TbGa2O4H (P4/mmm, No. 123) | ML-r2SCAN meta-GGA (remark: without LO-TO splitting) | highest phonon wavenumber at q = 0 (without LO–TO splitting): 2384 cm-1
C12H12CoN10O2 (Aea2) | ML-r²SCAN+rVV10 (remark: without LO-TO splitting) | highest phonon wavenumber at q = 0 (without LO–TO splitting): 3414 cm-1
Ca2AlF8 (C2/m, No. 12) | ML-r2SCAN meta-GGA (remark: without LO-TO splitting) | highest phonon wavenumber at q = 0 (without LO–TO splitting): 623 cm-1
Mn2FeSb (Imm2) | ML-r2SCAN meta-GGA (remark: without LO-TO splitting) | highest phonon wavenumber at q = 0 (without LO–TO splitting): 245 cm-1
Bi3N2F3 (C222, No. 21) | ML-r²SCANh (remark: without LO-TO splitting) | highest phonon wavenumber at q = 0 (without LO–TO splitting): 692 cm-1
ordered BeSi0.75Sn0.25Hg3Se3 (P-43m, No. 215) | ML-r²SCANh (remark: without LO-TO splitting) | highest phonon wavenumber at q = 0 (without LO–TO splitting): 558 cm-1
ordered GaAgTe0.875SeS0.125 (R-3m, No. 166) | ML-r2SCAN meta-GGA (remark: without LO-TO splitting) | highest phonon wavenumber at q = 0 (without LO–TO splitting): 287 cm-1
Lu6Al2C (P4/mmm, No. 123) | ML-r2SCAN meta-GGA (remark: without LO-TO splitting) | highest phonon wavenumber at q = 0 (without LO–TO splitting): 455 cm-1